Machine-learning estimates, not calculations

estimated HSE06 gives Na substituting for Ga beside Hf on the Ga site in wurtzite GaN a binding energy evaluated at the valence band's top of 0.21 eV.
surrogate r2SCAN predicts that migration of interstitial Au in TiO2 in I41/amd (anatase, charge +2) has a migration barrier of 1.33 eV.
surrogate HSE06 gives the 1NN complex of interstitial Cu with P occupying one O site in bixbyite In2O3 in Ia-3 (remark: shallow levels aren't counted) a transition level above valence band (+4/+2) of 1.24 eV.
ML-estimated HSE06 gives interstitial Be next to interstitial Co in h-BN in P63/mmc a binding energy when E_F lies at mid-gap of -0.03 eV.